Rough figures, taken from calculations and perturbed at random.

Evaluating the binding energy (positive if they attract) (Lu_Hf(-1) + Mg_Hf(0) → Lu_Hf–Mg_Hf(-1)) for Lu on Hf's site next to Mg on Hf's site in monoclinic HfO2 (P21/c) (remark: the host may rearrange around Lu_Hf–Mg_Hf(-1)) with approximate PBE0 gives 0.06 eV.
Approximate HSE06 shift of the band offsets (In0.5Ga0.5P less GaAs) for Sc in place of Ga or In at the interface of In0.5Ga0.5P on GaAs(001) (1.56×10¹⁴ per cm²): 0.0 eV.
What does approximate HSE06 give for the binding energy (positive if they attract) (between neutral defects) of Hf on Al's site next to a vacancy of N in wurtzite AlN (P63mc)? 2.98 eV.
The entry for diffusion of Ge-site In via Ge vacancies in diamond-cubic Ge (q=-1) (remark: At the lowest form or the saddle a carrier is only weakly bound, and spreads over much of the supercell) records the approximate r2SCAN migration barrier (in all three dimensions) as about 2.00 eV.
In the case of the Ge/Si₀.₂₅Ge₀.₇₅(001) heterojunction with an interfacial Ge or Si atom replaced by Mg (1.59×10¹⁴ per cm²) (remark: the alloy is an ordered stand-in), the segregation energy (from the interior of Si0.25Ge0.75) from approximate r2SCAN is about -0.2 eV.
Note that the approximate HSE06 binding energy (positive if they attract) (Fermi level at mid-gap) for the F-W pair (F_{O}–W_{Hf}) in HfZrO₄ (Pc, an ordered alloy) is about -0.60 eV.
Here the segregation energy per defect for a Σ = 5 (310) molybdenum grain boundary with phosphorus segregated to the tight substitutional site is given by approximate r2SCAN (Ansatz, on a learned potential's structure, grain ang: 15, mesh ang: 32, relaxed ang: 10) as about -2.61 eV.
At the approximate r2SCAN level, the segregation energy per defect for the Ru(31-40) GB with O_Ru at the compressed site is -1.3 eV.
Here the upper bound on the migration barrier (in all three dimensions) for Tiᵢ migration in 4H-SiC (q=+2, unpaired electrons: 2) is given by approximate r2SCAN as about 4.09 eV.
[approximate HSE06] The transition level below conduction band (+2/0) for the H-H pair (Hᵢ–Hᵢ) in zinc-blende InP is 0.6 eV.
For Pnma Sb2Se3(100) on P4/nmm AgLaOS(102), the valence offset (film less substrate) expected from approximate r2SCAN+rVV10 with HSE06 band edges is about 0.49 eV.
Going by approximate r2SCAN, the segregation energy (from the interior of Si0.75Ge0.25) for interstitial F at the Si₀.₇₅Ge₀.₂₅/Si(001) interface (0.84×10¹⁴ per cm²) (remark: the alloy is an ordered stand-in) should be about 0.01 eV.
The short answer is that the approximate r2SCAN solute-vacancy binding energy (positive if they attract) for diffusion of Au-site Sn via Au vacancies in fcc Au is about 0.18 eV.
The short answer is that the approximate HSE06 binding energy (positive if they attract) (between neutral defects) for the La-vacancy pair (La_{Ca}–V_{Ca}) in CaF₂ (Fm-3m) (remark: the host may rearrange around v_Ca(0)) is 8.1 eV.
If approximate r2SCAN is used for Mg in place of Al or Ga at the interface of Al0.25Ga0.75As on GaAs(001) (1.56×10¹⁴ per cm²), the resulting segregation energy (from the interior of GaAs) is -0.1 eV.
Our approximate r2SCAN (Ansatz, on a learned potential's structure, mesh ang: 24) estimate of the segregation energy per defect for a Σ11(113) grain boundary in rhodium with boron replacing the host atom at the small-volume site is 0.16 eV.
In this work, the transition level above valence band (+1/0) for the N-Sc pair (N_{O}–Sc_{Hf}) in HfZrO₄ (Pc, an ordered alloy) at the approximate PBE0 level is about 1.25 eV.
The binding energy (positive if they attract) (between neutral defects) that approximate HSE06 assigns to La on Hf's site next to interstitial H in HfO2 (Pca21) is 5.31 eV.
